Estimates for ideal, clean interfaces

KI(110)/PbZrO3(100) / estimated r2SCAN+rVV10 / interfacial work of separation: 0.4 J m⁻²
TiAl(101)/rhombohedral MoB2-structured MoB2(10−14) stack / estimated r2SCAN+rVV10 (remark: this method has passed no lab check, and failed one on pairs that react) / interfacial work of separation: 3.8 J m⁻²
Ta(110)/SrCaSi(100) / estimated r2SCAN+rVV10 (remark: this method failed a lab check: work of separation) / interfacial work of separation: 1.4 J m⁻²
ScPd3(110)/Hf3AlN(010) / estimated r2SCAN+rVV10 / interfacial work of separation: 4.4 J m⁻²
I4/mmm OsAl2(001) on P42/mnm TiO2(100) / estimated r2SCAN+rVV10 / interfacial work of separation: 1.7 J m⁻²
I4/mmm Gd2BiO2(101) on Cmcm HfSi2(001) / estimated r2SCAN+rVV10 / interfacial work of separation: 1.5 J m⁻²
Pnnm CuSe2(010) on P42/mnm MgSb2O6(001) / estimated r2SCAN+rVV10 (remark: this method failed a lab check: work of separation) / interfacial work of separation: 0.5 J m⁻²
Ti2AlC(0001)/MgPd(100) / estimated r2SCAN+rVV10 / interfacial work of separation: 4.1 J m⁻²
Ni2Si(100)/WSi2(001) / estimated r2SCAN+rVV10 / interfacial work of separation: 4.4 J m⁻²
Imma BaPbO3(121) on P-43n Ag3PO4(110) / estimated r2SCAN+rVV10 / interfacial work of separation: 1.2 J m⁻²
MgAu(110)/NiAl(110) / estimated r2SCAN+rVV10 / interfacial work of separation: 2.4 J m⁻²
P6/mmm YSi2(11-20) on P63/mcm Sc5Si3(0001) / estimated r2SCAN+rVV10 / interfacial work of separation: 2.4 J m⁻²